Rough figures, taken from calculations and perturbed at random.

Our approximate HSE06 estimate of the E_bind (neutral pair from neutral constituents, isolated defects minus complex) for the Ga_Sn-Ga_Sn complex in alpha-SnO (P4/nmm) is about 0.1 eV.
[approximate HSE06] The E_bind (neutral pair from neutral constituents, isolated defects minus complex) for the H_i-V_Ti complex in anatase TiO2 (I4_1/amd) (remark: the host may rearrange around v_Ti–H_i(0); the host may rearrange around v_Ti(0)) is 2.4 eV.
This section concerns the S_C-Ge_C complex in diamond (C), whose E_bind (neutral pair from neutral constituents, isolated defects minus complex) in approximate HSE06 is about -0.03 eV.
System: Ga on Sn's site next to Ga on Sn's site in rutile SnO2 (P42/mnm); functional: approximate HSE06; E_bind (neutral pair from neutral constituents, isolated defects minus complex): 0.6 eV.
Approximate HSE06 E_bind (neutral pair from neutral constituents, isolated defects minus complex) for the Li_i-In_Ga complex in β-Ga2O3: about 0.59 eV.
The approximate HSE06 result for the E_bind (neutral pair from neutral constituents, isolated defects minus complex) of the V_O-La_Hf complex in baddeleyite-type HfO2 is about 3.99 eV.
